BiInSeS₂ [P2₁/m, #11] | ML-r2SCAN+rVV10 | mean electron effective mass: 0.4 m_e
Rb2NiGeO4 [Pc], (010) surface | ML-DFT (r2SCAN) | ionization energy: 3.1 eV